Within ML-DFT-r2SCAN, Pd2InGa6 [#12] is found to have an ε2^inter(0.75 eV) of 72.
Sc3PSe2 [C2/m] was studied in ML-DFT-r2SCAN, where its ρ × λ (worst axis) equals 25.5 ×10⁻¹⁶ Ω m².
Within ML-DFT-r2SCAN, ZnPd4Ir [Cmme] is found to have a CIE L* of 86.5.
Within ML-DFT-r2SCAN, NaLuW2O8 [C2/c] is found to have a stiffness matrix element C13 of 80 GPa.
The (0001) surface of AlSb(BO3)2 [R-3] was studied in ML-DFT-r2SCAN, where its predicted forbidden gap width at the crystal surface equals 3.28 eV.
TlDyTe2 [#4] was studied in ML-r²SCAN+rVV10, where its frequency of the uppermost LO branch as q → 0 equals 158 1/cm.
Within ML-DFT-r2SCAN, Li3La6B6S20 [#47] is found to have an E of 62 GPa.
C10H12Br10O8 [#2] was studied in ML-r²SCAN + SOC, where its spin-orbit-induced spin splitting in the conduction band equals 0.0 meV.
Within ML-r²SCAN+rVV10, Pt3Y2S4 [P-6m2] is found to have a total DOS at the Fermi energy of 0.296 per eV per atom.
Within ML-r²SCAN+rVV10, tetragonal CuMnAs(001)/orthorhombic Si2CN4(100) is found to have a shortest film–substrate distance of 1.99 Å.
Mg3FeP3 [P63/m] (at 300 K) was studied in ML-DFT-r2SCAN, where its phonon frequency below which 50% of the heat is carried equals 60.7 1/cm.
Within ML-DFT-r2SCAN, MgAl2GeN4 [#121] is found to have a predicted direct band gap of 3.94 eV.
Na2ZrSe2S [C2/m] (at 300 K) was studied in ML-DFT-r2SCAN, where its phonon frequency below which 90% of the heat is carried equals 141 1/cm.
rhombohedral RbHoO2(10-14)/hexagonal MoSe2(0001) was studied in ML-r²SCAN+rVV10, where its shortest film–substrate distance equals 3.34 Å.
Mn7Nb9 [#123] was studied in ML-DFT-r2SCAN, where its imaginary part of the dielectric function at 633 nm equals 33.2.
Within ML-DFT-r2SCAN, Y2ScNi4Si4 [Immm] is found to have a real dielectric function ε1(633 nm) of 2.8.